Output of a DFT surrogate (not calculations):

Within an ML model of a dielectric-dependent hybrid+SOC, the PbTi₀.₇₅Zr₀.₂₅O₃–Ba₀.₅Pb₀.₅Zr₀.₅Sn₀.₅O₃ heterointerface, (001) orientation, at the in-plane lattice constant of LaScO₃ (remark: this method failed a lab check) is found to have a conduction band lineup (second layer measured from the first layer) of 1.39 eV.

the β-Al₁.₂₅In₀.₅Ga₀.₂₅O₃–β-Ga₁.₂₅Al₀.₇₅O₃ heterointerface, (001) orientation, at the in-plane lattice constant of β-Ga₂O₃ was studied in an ML model of a dielectric-dependent hybrid+SOC (remark: this method failed a lab check), where its conduction band lineup (second layer measured from the first layer) equals 0.18 eV.

the Pb₀.₅Ca₀.₅ZrO₃–BaGe₀.₅Sn₀.₅O₃ heterointerface, (001) orientation, at the in-plane lattice constant of LaSc₀.₅In₀.₅O₃ was studied in an ML model of a dielectric-dependent hybrid+SOC (remark: this method failed a lab check), where its conduction band lineup (second layer measured from the first layer) equals -3.45 eV.

Within an ML model of a dielectric-dependent hybrid+SOC, β-Al0.25In0.5Ga1.25O3/β-AlGaO3 on β-Ga2O3(001) (remark: this method failed a lab check) is found to have a conduction band lineup (second layer measured from the first layer) of 1.09 eV.

PbTiO3/PbSnO3 on NdGaO3(001) was studied in an ML model of a dielectric-dependent hybrid+SOC (remark: this method failed a lab check), where its conduction band lineup (second layer measured from the first layer) equals 0.26 eV.

Within an ML model of a dielectric-dependent hybrid+SOC, PbHfO3/BiSc0.25In0.75O3 on YScO3(001) (remark: this method failed a lab check) is found to have a conduction band lineup (second layer measured from the first layer) of 0.39 eV.

Within an ML model of a dielectric-dependent hybrid+SOC, the β-In₀.₂₅Al₀.₇₅GaO₃–β-Ga₁.₂₅Al₀.₇₅O₃ heterointerface, (001) orientation, at the in-plane lattice constant of β-Al₀.₇₅In₀.₅Ga₀.₇₅O₃ (remark: this method failed a lab check) is found to have a conduction band lineup (second layer measured from the first layer) of 0.14 eV.

Within an ML model of a dielectric-dependent hybrid+SOC, β-Al0.75In0.25GaO3/β-Al1.25In0.25Ga0.5O3 on β-Al1.25In0.25Ga0.5O3(−201) (remark: this method failed a lab check) is found to have a conduction band lineup (second layer measured from the first layer) of 0.26 eV.

Within an ML model of a dielectric-dependent hybrid+SOC, the β-Ga₁.₅In₀.₅O₃–β-Ga₁.₇₅In₀.₂₅O₃ heterointerface, (010) orientation, at the in-plane lattice constant of β-Ga₂O₃ (remark: this method failed a lab check) is found to have a conduction band lineup (second layer measured from the first layer) of 0.27 eV.

Within an ML model of a dielectric-dependent hybrid+SOC, the β-Al₀.₅In₀.₂₅Ga₁.₂₅O₃–β-In₀.₂₅Al₀.₇₅GaO₃ heterointerface, (010) orientation, at the in-plane lattice constant of β-In₀.₂₅Ga₁.₇₅O₃ (remark: this method failed a lab check) is found to have a conduction band lineup (second layer measured from the first layer) of 0.28 eV.

BaSnO3/KTaO3 on KNbO3(001) was studied in an ML model of a dielectric-dependent hybrid+SOC (remark: this method failed a lab check), where its conduction band lineup (second layer measured from the first layer) equals 0.40 eV.

Within an ML model of a dielectric-dependent hybrid+SOC, the Ca₀.₅Sr₀.₅TiO₃–YAlO₃ heterointerface, (001) orientation, at the in-plane lattice constant of LaScO₃ (remark: this method failed a lab check) is found to have a conduction band lineup (second layer measured from the first layer) of 2.74 eV.